# Neural-network predictions for real and hypothetical materials (not calculations)

HfSbTe2 (P4/mmm, No. 123) by ML-r²SCAN+rVV10 -> plasma energy 5.8 eV
Pd4Be3Si (palladium beryllium silicide) (Fd-3m, No. 227) by ML-r2SCAN meta-GGA -> plasma energy 6.4 eV
Ti6TaPd9 intermetallic (P4mm, No. 99) by ML-r2SCAN meta-GGA -> plasma energy 3.2 eV
YNi21Pd12Au2 intermetallic (Pm, No. 6) by ML-r2SCAN meta-GGA -> plasma energy 4.0 eV
BaScMg2Al2 (P-3m1) by ML-r2SCAN meta-GGA -> plasma energy 3.1 eV
CaPd2GeSi (I4mm) by ML-r2SCAN meta-GGA -> plasma energy 5.5 eV
Li2Co4B5 (Fmmm) by ML-r2SCAN meta-GGA -> plasma energy 2.5 eV
Ta2Pd6Pt intermetallic (C2/m, No. 12) by ML-r2SCAN meta-GGA -> plasma energy 3.4 eV
NbBAl11 (C2/m, No. 12) by ML-r2SCAN meta-GGA -> plasma energy 5.1 eV
V3W6La2 intermetallic (I41/amd, No. 141) by ML-r2SCAN meta-GGA -> plasma energy 2.9 eV
ScIrZn intermetallic (P-62m, No. 189) by ML-r2SCAN meta-GGA -> plasma energy 3.5 eV
La2Ni3MgSn4 intermetallic (P-4m2, No. 115) by ML-r2SCAN meta-GGA -> plasma energy 4.0 eV
Zr3Co3Tl (Cmcm) by ML-r2SCAN meta-GGA -> plasma energy 2.4 eV
DyWC2 (dysprosium tungsten carbide) (Pnma, No. 62) by ML-r2SCAN meta-GGA -> plasma energy 3.2 eV
La4C2Se (R-3m, No. 166) by ML-r2SCAN meta-GGA -> plasma energy 2.2 eV
Ba8AsTe4 (C2/m, No. 12) by ML-r²SCAN+rVV10 -> plasma energy 0.9 eV